Approximate values from a learned model for possibly hypothetical materials (not first-principles results):

At the ML-r2SCAN with HSE06 band edges level, aluminum at the zinc position in Zn2WO4 in C2/c, #15 (remark: further charges may be stable) shows a transition level above valence band (+1/0) of 1.2 eV. At the ML-HSE06 level, selenium at the phosphorus position in BaMn2AsP in I4mm, #107 (remark: further charges may be stable) shows a transition level above valence band (+1/0) of 1.1 eV. At the ML-HSE06 level, a selenium antisite on the mercury site in Hg2BeSe3 in Cmc21, #36 (remark: further charges may be stable) shows a transition level above valence band (+1/0) of 0.3 eV. According to ML-DD-RSH-CAM, silicon at the arsenic position in MgAs4 in P41212, #92 (remark: further charges may be stable) has a transition level above valence band (+1/0) of 0.2 eV. According to ML-HSE06, a sulfur antisite on the oxygen site in Mg5OS4 in I-4m2, #119 (remark: further charges may be stable) has a transition level above valence band (+1/0) of 0.3 eV. According to ML-r2SCAN+rVV10 with HSE06 band edges, Fr vacancy in Fr2Ni3S4 in P63/mmc (remark: further charges may be stable) has a transition level above valence band (+1/0) of 0.3 eV. At the ML-r2SCAN+rVV10 with HSE06 band edges level, interstitial Li in BaS3 in P-421m (remark: further charges may be stable) shows a transition level above valence band (+1/0) of 2.0 eV. According to ML-HSE06, Cl on O's site in RbLiO2 in P21/m (remark: further charges may be stable) has a transition level above valence band (+1/0) of 1.1 eV. According to ML-HSE06, tantalum at the lithium position in alpha-Li3BO3 (remark: further charges may be stable) has a transition level above valence band (+1/0) of 5.0 eV. According to ML-DD-RSH-CAM, a sulfur antisite on the potassium site in K2TeAsS6 in P21/c, #14 (remark: further charges may be stable) has a transition level above valence band (+1/0) of 1.1 eV. At the ML-DD-RSH-CAM level, an oxygen antisite on the fluorine site in MgWSeO5F2 in P21/c, #14 (remark: further charges may be stable) shows a transition level above valence band (+1/0) of 2.2 eV. According to ML-r2SCAN with HSE06 band edges, Cd on Cu's site in Cu2CdHfS4 in P-42m (remark: further charges may be stable) has a transition level above valence band (+1/0) of 2.3 eV. According to ML-r2SCAN with HSE06 band edges, a missing oxygen atom in Li4PV3O12 in R3, #146 (remark: further charges may be stable) has a transition level above valence band (+1/0) of 3.6 eV. At the ML-r2SCAN+rVV10 with HSE06 band edges level, magnesium at the cesium position in CsSmSe2 in R-3m, #166 (remark: further charges may be stable; 4f levels left out) shows a transition level above valence band (+1/0) of 2.3 eV. According to ML-r2SCAN+rVV10 with HSE06 band edges, a missing aluminum atom in Al2SeS in P3m1, #156 (remark: further charges may be stable) has a transition level above valence band (+1/0) of 0.2 eV. At the ML-HSE06 level, fluorine at the sulfur position in K2CdGeSe2S2 in Fmm2, #42 (remark: further charges may be stable) shows a transition level above valence band (+1/0) of 1.7 eV. According to ML-r2SCAN with HSE06 band edges, Sn on V's site in V2O5 in Cc (remark: further charges may be stable) has a transition level above valence band (+1/0) of 0.9 eV. At the ML-HSE06 level, nitrogen at the oxygen position in Ga4SiO8 in C2/m, #12 (remark: further charges may be stable) shows a transition level above valence band (+1/0) of 0.7 eV. According to ML-r2SCAN+rVV10 with HSE06 band edges, bromine at the oxygen position in alpha-HfMo2O8 (remark: further charges may be stable) has a transition level above valence band (+1/0) of 3.6 eV. At the ML-DD-RSH-CAM level, fluorine at the oxygen position in NH4Y(C2O4)(SO4)·H2O in P21/c, #14 (remark: further charges may be stable) shows a transition level above valence band (+1/0) of 5.4 eV. At the ML-r2SCAN with HSE06 band edges level, V on Rh's site in Sr2RhTaO6 in I4/m (remark: further charges may be stable) shows a transition level above valence band (+1/0) of 1.6 eV. At the ML-r2SCAN with HSE06 band edges level, antimony at the germanium position in Na2YCoRe2GeO13 in C2/c, #15 (remark: further charges may be stable) shows a transition level above valence band (+1/0) of 2.7 eV. According to ML-r2SCAN with HSE06 band edges, fluorine at the chlorine position in Li2(AlO3)Cl in P321, #150 (remark: further charges may be stable) has a transition level above valence band (+1/0) of 1.0 eV. At the ML-DD-RSH-CAM level, a missing sulfur atom in RbSbS2 in P-1, #2 (remark: further charges may be stable) shows a transition level above valence band (+1/0) of 1.4 eV.